Estimated by a model fitted to DFT

We ran ML-r2SCAN+rVV10 on a CuPd (110)/SrMoO4 (001) stack (remark: this method failed a lab check: a work of adhesion's change between two substrates) and found that its ideal work of separation is 0.76 J m⁻². We ran ML-r2SCAN+rVV10 on a tetragonal TiSb2 (101)/tetragonal Ta3B2 (110) stack and found that its ideal work of separation is 3.52 J m⁻². We ran ML-r2SCAN+rVV10 on P42/mnm FeGa3(101) on P42/nmc ZrO2(100) and found that its ideal work of separation is 1.18 J m⁻². We ran ML-r2SCAN+rVV10 on a hexagonal Dy (10-10)/bcc Li (100) stack and found that its ideal work of separation is 1.29 J m⁻². We ran ML-r2SCAN+rVV10 on a fcc Au (100)/tetragonal Y2BiO2 (101) stack and found that its ideal work of separation is 1.36 J m⁻². When a NiAl (110)/SnO (001) stack is calculated with ML-r2SCAN+rVV10 (remark: this method failed a lab check: a work of adhesion's change between two substrates), the ideal work of separation is 0.94 J m⁻². When a tetragonal CuAl2 (211)/trigonal Sc2C (01-11) stack is calculated with ML-r2SCAN+rVV10, the ideal work of separation is 2.57 J m⁻². We ran ML-r2SCAN+rVV10 on a cubic Sc3InN (111)/hexagonal Ru (0001) stack and found that its ideal work of separation is 4.32 J m⁻².